Properties predicted by machine learning for possibly hypothetical materials (not simulated directly).

compound, symmetry, functional, plasma frequency [eV]
Y₅HfZr₂N₇, No. 181, ML-r²SCAN, 2.77